Rough figures, taken from calculations and perturbed at random

approximate HSE06 run on C (space group Fd-3m), Al on C's site next to P on C's site finished: pair binding energy for a Fermi level at the conduction band's bottom = -1.03 eV
approximate HSE06 run on InGaZnO4 (space group P2/m), Al on Ga's site next to Sn on In's site, an ordered alloy finished: binding energy of the neutral pair = 0.4 eV
approximate HSE06 run on In0.5Ga0.5As, with In and Ga in alternate (001) planes (the real alloy is mostly random), Sn on the In sublattice immediately neighbouring the Be_Ga substitutional defect (remark: Be_Ga–Sn_In(0) can rearrange into a lower defect) finished: binding energy evaluated at the valence band's top = 0.2 eV
approximate HSE06 run on 4H-SiC, Si on the C sublattice as a nearest neighbour of substitutional Ge on the Si site (remark: Ge_Si–Si_C(0) can rearrange into a lower defect) finished: pair binding energy for a Fermi level at the conduction band's bottom = 0.08 eV